# Surrogate-model predictions (not simulated directly)

With ML-r2SCAN, we obtain for CaAu4Sb2 (space group I4mm) a shear modulus of 13.9 GPa. Calculations on silver(001) on top of C-terminated Ti<sub>3</sub>AlC(111) with ML-r2SCAN+rVV10 (remark: this method failed a lab check) yield a W<sub>sep</sub> of 2.42 J m-2. Calculations on tetragonal Sc-Rh-Al compound ScRh<sub>5</sub>Al (space group #123) with ML-r2SCAN yield an ω<sub>p</sub> of 4.72 eV. With ML-r2SCAN+rVV10, we obtain for rhenium(0001) on top of niobium monoxide (110) (remark: this method failed a lab check) a W<sub>sep</sub> of 3.71 J m-2. Calculations on Fm-3m sodium iodide (100) with a P-4m2 CdZnTe<sub>2</sub>(100) [zincblende (110)] overlayer with ML-r2SCAN+rVV10 with HSE06 band edges yield a valence band offset (CdZnTe<sub>2</sub> relative to NaI) of 1.27 eV. With ML-r2SCAN, we obtain for RbAsS₂ (space group R-3c, No. 167) an electronic contribution to the dielectric constant of 4.11. Calculations on Pnma platinum silicide (100) on top of Fm-3m rubidium telluride (110) with ML-r2SCAN+rVV10 (remark: this method failed a lab check) yield a W<sub>sep</sub> of 0.93 J m-2. Calculations on the (105) surface of tetragonal Ti-Mo compound Ti<sub>2</sub>Mo (space group #139) with ML-r2SCAN yield an E<sub>surf</sub> of 2.16 J m-2.